compound & symmetry & system & method & remark & result \\
\hline
MgB2C2 & Pnnm & (010) surface & ML-r²SCAN & - & valence band maximum below the vacuum level 2.3 eV \\
β-AlInxGa1−xO3 (x = 0.5)/β-AlInxGa1−xO3 (x = 0.25) heterojunction on β-Al0.5Ga1.5O3(010) & - & - & an ML model of a dielectric-dependent hybrid+SOC & this method failed a lab check & ΔEc (β-AlIn0.25Ga0.75O3 relative to β-AlIn0.5Ga0.5O3) 0.6 eV \\